| crystal | symmetry | system | functional | remark | result |
|---|---|---|---|---|---|
| Ti2AlC | P4/nmm | (101) surface | ML-RPBE | - | adsorption energy of N by RPBE -2.06 eV |
| Ca3Sc7BN | R-3 | (21-31) surface | ML-r2SCAN meta-GGA | - | surface energy 0.89 J/m² |
| non-crystalline Se-As-Si-Ge (34 at.% As, 15 at.% Si and 5 at.% Ge, balance Se) | - | - | ML-HSE06 hybrid DFT | a learned potential made the glass | predicted gap without tail states 2.24 eV |
| Ac3AlTe6 | Cmc21 | (010) surface | ML-r²SCAN+rVV10 | - | ionization energy 4.92 eV |